Estimated by a model fitted to DFT

Within ML-predicted HSE, a silicon antisite on the carbon site complexed with a carbon vacancy in 4H-CSi is found to have a pairing energy ((Si_C-V_C)^{×} from Si_C^{×} + V_C^{×}, positive means attraction) of 1.21 eV. Within ML-HSE, Al on B's site next to interstitial Li in cubic BAs (space group F-43m) is found to have a pairing energy (neutral defects, positive means attraction) of 0.15 eV. Within ML-HSE, a beryllium-on-aluminum substitution complexed with a silicon-on-aluminum substitution in sapphire (Al2O3) is found to have a pairing energy (Fermi level at the conduction band minimum, positive means attraction) of -0.57 eV. Within ML-HSE, a carbon-on-arsenic substitution complexed with interstitial sodium in zinc blende AlAs is found to have a pairing energy ((C_As-Na_i)^{×} from C_As′ + Na_i^{•}, positive means attraction) of 0.39 eV. An oxygen antisite on the magnesium site complexed with interstitial carbon in B1 MgO was studied in ML-predicted HSE, where its pairing energy ((O_Mg-C_i)′′ from O_Mg′ + C_i′, positive means attraction) equals 4.27 eV. A bromine-on-nitrogen substitution complexed with interstitial lithium in wurtzite AlN (space group P63mc) was studied in estimated HSE, where its pairing energy ((Br_N-Li_i)^{•••} from Br_N^{••} + Li_i^{•}, positive means attraction) equals -0.92 eV. A niobium-on-hafnium substitution complexed with interstitial manganese in monoclinic HfO2 was studied in ML-predicted HSE, where its pairing energy ((Nb_Hf-Mn_i)^{•••••} from Nb_Hf^{•} + Mn_i^{••••}, positive means attraction) equals -0.66 eV. A germanium-on-zinc substitution complexed with a gallium vacancy in GaInO4Zn (space group P2/m) (alloy with ordered site occupancy) was studied in ML-predicted HSE, where its pairing energy ((Ge_Zn-V_Ga)^{×} from Ge_Zn^{••} + V_Ga′′, positive means attraction) equals 1.79 eV. A silver-on-zinc substitution complexed with a silicon-on-zinc substitution in zinc blende SZn was studied in estimated HSE, where its pairing energy (neutral defects, positive means attraction) equals 2.28 eV. Sc on Sr's site next to Si on O's site in tetragonal SrTiO3 (space group I4/mcm) was studied in ML-HSE, where its pairing energy ((Sc_Sr-Si_O)^{•••••} from Sc_Sr^{•} + Si_O^{••••}, positive means attraction) equals 0.7 eV. A sodium-on-silicon substitution complexed with interstitial hydrogen in alpha-quartz O2Si (space group P3221) was studied in estimated HSE, where its pairing energy ((Na_Si-H_i)^{•} from Na_Si^{×} + H_i^{•}, positive means attraction) equals 2.29 eV. Within ML-HSE, a substitutional phosphorus dopant complexed with interstitial cobalt in C (space group Fd-3m) is found to have a pairing energy ((P_C-Co_i)^{×} from P_C^{×} + Co_i^{×}, positive means attraction) of 1.89 eV.